Crystal & Theory & Remark & Unrelaxed Wad [J m⁻²] \\
\hline
crystalline NiHf gate on amorphous HfO2, interfacial oxygen 4.5 nm⁻² & ML-r²SCAN & a learned potential made the glass & 4.03 \\